# Values estimated by a neural network for real and hypothetical materials (not calculations)

When Br3 Cl1 Cs2 Pb1 in Immm, no. 71 is calculated with ML-r2SCAN+rVV10, the average electron effective mass is 0.33 m₀.